Machine-learning estimates, not calculations

{"compound": "P4/nmm BiOI (001)/Pa-3 MgSe2 (100) interface", "method": "surrogate r²SCAN+rVV10", "separation work [J m⁻²]": 0.2}
{"compound": "Zn(0001) on Ni2B(112) (CuAl2 structure)", "method": "surrogate r²SCAN+rVV10", "remark": "this method has passed no lab check, and failed one on pairs that react", "ideal work of separation (W_sep) [J m⁻²]": 3.11}
{"compound": "sinoite-structured Si2N2O (010)–Pb (001) interface", "method": "surrogate r²SCAN+rVV10", "remark": "this method failed its lab check", "ideal work of separation (W_sep) [J m⁻²]": 0.8}
{"compound": "P21/c Pd7Se2(001) on Fm-3m Rb2S(110)", "method": "surrogate r²SCAN+rVV10", "remark": "this method failed a lab check: work of separation", "separation work [J m⁻²]": 0.91}
{"compound": "Fm-3m HgPo (110)/Fm-3m Au (110) interface", "method": "surrogate r²SCAN+rVV10", "separation work [J m⁻²]": 1.64}
{"compound": "Fm-3m YB12 (111)/P6_3/mmc Mg (0001) interface", "method": "surrogate r²SCAN+rVV10", "separation work [J m⁻²]": 4.1}
{"compound": "I4/mcm CoSn2 (101)/Pnma Nb2C (100) interface", "method": "surrogate r²SCAN+rVV10", "separation work [J m⁻²]": 2.9}
{"compound": "P63/mcm Y5Si3(0001) on R3m Sb2TeSe2(0001)", "method": "surrogate r²SCAN+rVV10", "remark": "this method failed a lab check: work of separation", "separation work [J m⁻²]": 2.29}